Machine-learning estimates, not calculations

Formula, Theory, Work of separation per unit area [J/m²]
nickel antimonide (10-11) (P63/mmc) with a SrSn(001) (Cmcm) overlayer, ML-estimated r²SCAN+rVV10, 1.61